Machine-learning estimates for possibly hypothetical materials (not calculations).

ML-DFT (r2SCAN) predicts that Ti2Ni9Mo (space group Ibam, #72) has an average interband contribution to Im(ε) in the 800–2500 nm range of 46.1.

ML-DFT (r2SCAN) predicts that FeCo2Pt2 (space group Pmma) has an average interband contribution to Im(ε) in the 800–2500 nm range of 38.9.

ML-DFT (r2SCAN) gives Hf4C3 (space group R3m, #160) an average interband contribution to Im(ε) in the 800–2500 nm range of 25.7.

ML-r2SCAN+U predicts that Mn3O2F6 (space group Pc, #7) has an average interband contribution to Im(ε) in the 800–2500 nm range of 3.8.

ML-DFT (r2SCAN) gives U2NbC3 (space group Pnma, #62) an average interband contribution to Im(ε) in the 800–2500 nm range of 36.2.

ML-DFT (r2SCAN) gives RhAu2Ga2 (space group P2_1/m, #11) an average interband contribution to Im(ε) in the 800–2500 nm range of 35.9.

ML-DFT (r2SCAN) predicts that Y3Ru2Ge4 (space group C2/m, #12) has an average interband contribution to Im(ε) in the 800–2500 nm range of 29.7.

ML-DFT (r2SCAN) predicts that Al5Ga (space group Cmmm, #65) has an average interband contribution to Im(ε) in the 800–2500 nm range of 68.4.

ML-DFT (r2SCAN) gives Ho6Co2Ge (space group Immm, #71) an average interband contribution to Im(ε) in the 800–2500 nm range of 35.6.

ML-DFT (r2SCAN) gives YTi18Pt3Rh2 (space group Pm-3, #200) an average interband contribution to Im(ε) in the 800–2500 nm range of 52.0.

ML-DFT (r2SCAN) gives CaLa4Al8Ga8Ir2 (space group I4mm, #107) an average interband contribution to Im(ε) in the 800–2500 nm range of 38.6.

ML-DFT (r2SCAN) predicts that Tb4Co3Ga16 (space group P4/mmm, #123) has an average interband contribution to Im(ε) in the 800–2500 nm range of 35.8.